ZrTi2Ru (P4/mmm) by ML-r²SCAN -> K0 137 GPa
Mg3Np2Ag4Rh8 (No. 10) by ML-r²SCAN+rVV10 -> ΔEf -0.35 eV atom⁻¹
Mg3PSb (P3m1), (0001) surface by ML-r²SCAN -> γ_surf 0.59 J/m^2
Imm2 Cu2SnTe3(010)/Fd-3m Ge(111) interface by ML-r²SCAN+rVV10 (remark: this method failed a lab check) -> work of separation (WoS) 1.16 J/m^2
AgMnGaSe3 (No. 122), (110)-oriented surface by ML-r²SCAN -> valence band maximum below the vacuum level 5.94 eV
P2/c Lu2WO6(001) on a Pnma CsPbBr3(010) substrate by ML-r²SCAN+rVV10 with HSE06 band edges -> valence band offset Ev(Lu2WO6) − Ev(CsPbBr3) -2.90 eV
Li3GdN2 (No. 206) by ML-r²SCAN+rVV10 (remark: without LO-TO splitting) -> highest-frequency Γ mode without LO–TO splitting 656 cm-1
SrCaCrVO6 (No. 2) by ML-r²SCAN+U -> K0 184 GPa
CaMgPI (No. 156) by ML-r²SCAN -> electron effective mass m* 0.59 m_e
Pnma IrSi(101)/Pm-3m Fe4N(100) interface by ML-r²SCAN+rVV10 (remark: this method failed a lab check) -> work of separation (WoS) 4.15 J/m^2
amorphous SiO2/HfO2 with a dipole layer of Cs oxide by ML-r²SCAN (remark: a learned potential made the glass; this method failed a lab check; the HfO2 is largely crystalline) -> ΔVth -2.185 V
GdMoN3 (No. 33), neutral V_N, μ_N at the N-rich limit by ML-r²SCAN -> formation energy 1.39 eV